Machine-learning estimates, not calculations

ML-estimated DFT-HSE06 predicts that a B-on-Si substitution next to a C-on-Si substitution in β-Si3N4 (space group P63/m, #176) (remark: shallow levels aren't counted) has a transition level above valence band (+1/0) of 0.42 eV. ML-estimated DFT-HSE06 gives Ge on Si's site next to interstitial Li in alpha-quartz SiO2 (space group P3221) (remark: shallow levels aren't counted) a transition level above valence band (+1/-1) of 5.45 eV.